Task: estimate the ML-r2SCAN+U+rVV10 shifted to the HSE06 gap result for MnLiKCl4 [P21/m, No. 11].
Answer: refractive index in the long-wavelength limit 1.65

Task: estimate the ML-r2SCAN shifted to the HSE06 gap result for BeZrRh2Bi2 [P-1].
Answer: refractive index in the long-wavelength limit 4.71

Q: What does ML-r2SCAN shifted to the HSE06 gap give for NaTiO(SbO4) [Pnma]?
A: The refractive index in the long-wavelength limit is 1.92.

Task: estimate the ML-r2SCAN shifted to the HSE06 gap result for Ta2CaLi2O7 [Cmcm, No. 63].
Answer: refractive index in the long-wavelength limit 2.01

Task: estimate the ML-r2SCAN shifted to the HSE06 gap + SOC result for GeNb2O7 [P21/c].
Answer: refractive index in the long-wavelength limit 2.21

Task: estimate the ML-r2SCAN shifted to the HSE06 gap result for TcCs3Rb2O6 [C2/m, No. 12].
Answer: refractive index in the long-wavelength limit 2.07

Task: estimate the ML-r2SCAN+rVV10 shifted to the HSE06 gap result for LiXe3F12P [P21, No. 4].
Answer: refractive index in the long-wavelength limit 1.573

Task: estimate the ML-r2SCAN+rVV10 shifted to the HSE06 gap result for InK6Sb3 [Pbcm, No. 57].
Answer: refractive index in the long-wavelength limit 2.71

Q: What does ML-r2SCAN shifted to the HSE06 gap give for Cs3YAs2O8 [P-3m1, No. 164]?
A: The refractive index in the long-wavelength limit is 1.70.

Task: estimate the ML-r2SCAN shifted to the HSE06 gap result for WCu3O6 [Pa-3, No. 205].
Answer: refractive index in the long-wavelength limit 2.22

Task: estimate the ML-r2SCAN+rVV10 shifted to the HSE06 gap result for PaZn2Br8 [C2/m, No. 12].
Answer: refractive index in the long-wavelength limit 1.82

Q: What does ML-r2SCAN+rVV10 shifted to the HSE06 gap give for C12H24Br2ZnN6O7 [C2, No. 5]?
A: The refractive index in the long-wavelength limit is 1.65.

Q: What does ML-r2SCAN shifted to the HSE06 gap + SOC give for BiCs2Rb4Sb [P-6m2, No. 187]?
A: The refractive index in the long-wavelength limit is 2.77.

Task: estimate the ML-r2SCAN shifted to the HSE06 gap result for Ra4As2O9 [P63/m, No. 176].
Answer: refractive index in the long-wavelength limit 1.80

Q: What does ML-r2SCAN shifted to the HSE06 gap give for Cs3Re2OF10 [I4/mmm]?
A: The refractive index in the long-wavelength limit is 1.63.

Task: estimate the ML-r2SCAN shifted to the HSE06 gap result for NpAcO5 [Immm, No. 71].
Answer: refractive index in the long-wavelength limit 2.01